Output of a DFT surrogate for real and hypothetical materials (not calculations):

Formula, Symmetry, Theory, Mean electron mass [electron masses]
monoclinic AuRbS4, "Pm, #6", ML-r²SCAN+rVV10, 0.89